Surrogate-model predictions

At the surrogate r²SCAN+rVV10 level, the hexagonal Pt2Si3 (0001)/trigonal CaZn2P2 (10-11) interface (remark: this method failed a lab check: work of separation) shows an interface separation energy of 1.5 J/m^2.
According to surrogate r²SCAN+rVV10, MgTiO3 (0001) (ilmenite type) with a Pt (111) overlayer (remark: this method failed a lab check: a work of adhesion's change between two substrates) has a work of interfacial separation per unit area of 1 J/m^2.
According to surrogate r²SCAN+rVV10, the hexagonal HfB2 (10-11)/trigonal TiTe2 (0001) interface has an interface separation energy of 0.9 J/m^2.
At the surrogate r²SCAN+rVV10 level, the tetragonal Y2BiO2 (101)/B2 LiTl (110) interface shows an interface separation energy of 1 J/m^2.
According to surrogate r²SCAN+rVV10, Fm-3m LiF(100) on P63/mmc MgMoN2(10-12) has an interface separation energy of 0.6 J/m^2.
According to surrogate r²SCAN+rVV10, the hexagonal Hf (0001)/triclinic Nb2Se9 (010) interface (remark: this method failed a lab check: work of separation) has an interface separation energy of 3.3 J/m^2.
At the surrogate r²SCAN+rVV10 level, the tetragonal TaTe4 (100)/monoclinic HfO2 (11-1) interface (remark: this method failed a lab check: work of separation) shows an interface separation energy of 0.4 J/m^2.
At the surrogate r²SCAN+rVV10 level, the body-centered cubic K (111)/tetragonal CoPt (100) interface shows an interface separation energy of 1.8 J/m^2.